Estimated by a model fitted to DFT

1. I-4 Ni3P(100) on Cmcm InBr(010): surrogate r2SCAN+rVV10 (remark: this method failed a lab check: work of separation) separation work 1.28 J/m2
2. C2/m NbAs2(10-1) on Cmcm SrSn(010): surrogate r2SCAN+rVV10 separation work 1.16 J/m2
3. Zr(0001)/Bi2O3(−101): surrogate r2SCAN+rVV10 (remark: this method failed a lab check: a work of adhesion's change between two substrates) ideal work of separation (W_sep) 4.05 J/m2
4. P63/mmc RhTe(10-10) grown on Ama2 Sr2SnS4(010): surrogate r2SCAN+rVV10 (remark: this method failed a lab check: work of separation) separation work 0.58 J/m2
5. Fm-3m TiN(100) grown on R-3m AgScO2(01-12): surrogate r2SCAN+rVV10 (remark: this method failed a lab check: work of separation) separation work 1.24 J/m2
6. P21212 Pd7Se4(100) grown on Pnma HfSi(210): surrogate r2SCAN+rVV10 separation work 3.02 J/m2
7. P63/mmc Co(10-10) grown on P21/m Zn3Mo2O9(001): surrogate r2SCAN+rVV10 (remark: this method failed a lab check: work of separation) separation work 1.26 J/m2
8. Cu(111)/brookite-type TiO2(001): surrogate r2SCAN+rVV10 (remark: this method failed a lab check: a work of adhesion's change between two substrates) ideal work of separation (W_sep) 1.12 J/m2